According to ML-r2SCAN, 38Y2O3-33Ga2O3-21P2O5-8B2O3 glass (mol%) (remark: a learned potential made the glass) has an εs of 11.